Estimates for ideal, clean interfaces

We ran ML-estimated r2SCAN+rVV10 on Ag₃Sn(100) [Pmmn] on top of CuAl(001) [C2/m] and found that its work of separation is 2.04 J/m².

We ran ML-estimated r2SCAN+rVV10 on RuAl(110) bonded to GaN(11−20) (remark: this method failed its lab check) and found that its work of separation is 2.36 J/m².

When Ti₅Se₄(100) [I4/m] on top of Mg(0001) [P6₃/mmc] is calculated with ML-estimated r2SCAN+rVV10, the work of separation is 0.64 J/m².

We ran ML-estimated r2SCAN+rVV10 on Pbcn V2C(010) on P-3c1 Mg4Ta2O9(0001) (remark: this method failed a lab check: work of separation) and found that its work of separation is 1.49 J/m².

We ran ML-estimated r2SCAN+rVV10 on Tc(0001) [P6₃/mmc] on top of Si(110) [Fd-3m] (remark: this method failed a lab check: work of separation) and found that its work of separation is 3.85 J/m².

We ran ML-estimated r2SCAN+rVV10 on HfGeTe₄(010) [Cmc2₁] on top of TlBiS₂(0001) [R-3m] and found that its work of separation is 0.2 J/m².

We ran ML-estimated r2SCAN+rVV10 on YGe₃(010) [Cmcm] on top of Co₂Si(001) [Pnma] and found that its work of separation is 3.16 J/m².

We ran ML-estimated r2SCAN+rVV10 on InGa₃N₄(010) [Cm] [wurtzite (11-20)] on top of NaMgF₃(010) [Pnma] and found that its work of separation is 1.5 J/m².

We ran ML-estimated r2SCAN+rVV10 on Rh(111) bonded to Co-terminated CoSi(111) (remark: this method has passed no lab check, and failed one on pairs that react) and found that its work of separation is 4.25 J/m².

We ran ML-estimated r2SCAN+rVV10 on La(001) bonded to 4H-type SiC(10−10) (remark: this method failed its lab check) and found that its work of separation is 3.25 J/m².

We ran ML-estimated r2SCAN+rVV10 on ErAs(100) [Fm-3m] on top of Cu₃TaSe₄(100) [P-43m] (remark: this method failed a lab check: work of separation) and found that its work of separation is 0.97 J/m².

When Nb₃Au(100) [Pm-3n] on top of Sr₃SiO(010) [Pnma] is calculated with ML-estimated r2SCAN+rVV10 (remark: this method failed a lab check: work of separation), the work of separation is 2.03 J/m².